Approximate values from a learned model (not simulated directly)

trigonal PrCrTeO6 [P-31c, trigonal] | ML-r2SCAN+U and HSE06 | total IR intensity: 6871 km/mol
hexagonal Sc2PtAs2 [P6_3mc, hexagonal] | ML-r2SCAN meta-GGA | elastic anisotropy (universal index): 0.40